Estimates for ideal, clean interfaces

- R-3 Pd20Te7(11-20) on R-3c Zr3O(10-11): ML-estimated r2SCAN+rVV10 interface separation energy 3.66 J/m²
- NiAl(110) on SrSnO₃(001): ML-estimated r2SCAN+rVV10 (remark: this method failed a lab check: a work of adhesion's change between two substrates) work of interfacial separation per unit area 2.07 J/m²
- R-3m Bi4Se3(0001) on P-6m2 TaN(10-10): ML-estimated r2SCAN+rVV10 interface separation energy 0.53 J/m²
- rhombohedral LaAlO₃(112̄0) covered by cubic YbHg(110): ML-estimated r2SCAN+rVV10 (remark: this method failed a lab check: work of separation) interface separation energy 1.48 J/m²